Approximate values: calculated results with some random noise added.

Here the highest solute-jump saddle-point energy Esp for F migration by the vacancy mechanism in Al2O3 (R-3c, corundum, on O's site, paired with a vacancy of O, charge +1) (remark: At the highest saddle the closed shell isn't the lowest electronic state) is given by approximate r²SCAN as about 4.7 eV.
[approximate PBE0] The (-3/-2) defect level above the top of the valence band for a defect pair of Hf-site Ti and Hf-site Mg in HfO2 (Pca21) is about 4.7 eV.
For the P-doped Cu Σ5(310) GB (interstitial site 1), the E_seg per defect expected from approximate r2SCAN (VASP, on a learned potential's structure, mesh ang: 32) is -0.55 eV.
Approximate r2SCAN+rVV10 rigid work of separation for the PtTe/monolayer HfSe2 contact: about 0.00 J/m^2.
Estimated conduction-band edge of AlF3 above that of MoS2 for R-3c AlF3(0001) on R3m MoS2(0001) (approximate r2SCAN+rVV10 with HSE06 band edges): 0.50 eV.
System: Al on Si's site next to Sc on Si's site in 4H-SiC (P63mc); functional: approximate r²SCAN; E_bind (isolated defects minus complex) for Al_Si⁻¹ + Sc_Si⁰ -> (Al_Si–Sc_Si)⁻¹: about 0.32 eV.
